Machine-learning estimates, not calculations

| compound | method | work of separation [J/m²] |
|---|---|---|
| Ta(110) (Im-3m)/Ta6S(001) (C2/c) interface | surrogate r2SCAN+rVV10 | 4.4 |
| Sc5Ge3(10-10) (P6_3/mcm)/Ir(100) (Fm-3m) interface | surrogate r2SCAN+rVV10 | 5.2 |